ML-GW (G0W0 from HSE06) predicts that Sb2Te2S (R-3m) has an estimated minimum vertical gap between the valence and conduction bands of 0.4 eV.
ML-r2SCAN+rVV10 predicts that Rb2Ba3Bi2Sb2Pd4 (P1) has an estimated minimum vertical gap between the valence and conduction bands of 0.6 eV.
ML-r2SCAN+rVV10 gives Cs3FrCu2P2 (Pm) an estimated minimum vertical gap between the valence and conduction bands of 1.0 eV.
ML-HSE predicts that K2ZnSnO3 (P213) has an estimated minimum vertical gap between the valence and conduction bands of 3.5 eV.
ML-r2SCAN+rVV10 gives Ba3MgO4 (P4/nmm, #129) an estimated minimum vertical gap between the valence and conduction bands of 2.4 eV.
ML-r2SCAN+U+rVV10 gives Ni(NF6)2 (P-1, #2) an estimated minimum vertical gap between the valence and conduction bands of 3.5 eV.
ML-r2SCAN+rVV10 predicts that MgSn4Te4 (R3m, #160) has an estimated minimum vertical gap between the valence and conduction bands of 0.4 eV.
ML-HSE predicts that C22H18Cu4I4N4Se2 (P-1) has an estimated minimum vertical gap between the valence and conduction bands of 2.2 eV.
ML-r²SCAN gives TeO3 (P2_1, #4) an estimated minimum vertical gap between the valence and conduction bands of 1.7 eV.
ML-r2SCAN+rVV10 predicts that Rb2LaScS4 (R-3m, #166) has an estimated minimum vertical gap between the valence and conduction bands of 2.7 eV.
ML-HSE predicts that Na10Cu4Si4O17 (P2/c, #13) has an estimated minimum vertical gap between the valence and conduction bands of 3.8 eV.
ML-r2SCAN+rVV10 predicts that Cs12Rb9Na3Ca4Br32 (R-3m, #166) has an estimated minimum vertical gap between the valence and conduction bands of 4.7 eV.